1. triclinic SrIn14TcO24 [P-1]: ML-r2SCAN meta-GGA static dielectric constant 15.5
2. triclinic Li2Po12O25 [P1]: ML-HSE06 hybrid DFT static dielectric constant 41.5
3. HfSn(CRb2)3 [P21/c]: ML-r2SCAN and r2SCAN+rVV10 static dielectric constant 9.7
4. tetragonal ZrP2S8 [P-4n2]: ML-r2SCAN and r2SCAN+rVV10 static dielectric constant 6.6
5. orthorhombic TbTiNb3O10F2 [Cmc2_1]: ML-r2SCAN meta-GGA static dielectric constant 40.0
6. tetragonal Mn2Si3O9 [I4/m]: ML-r2SCANh static dielectric constant 7.0
7. orthorhombic BaAg2SnS4 [I222]: ML-r2SCAN meta-GGA static dielectric constant 11.8
8. monoclinic potassium ditungstate [C2]: ML-r2SCANh static dielectric constant 12.2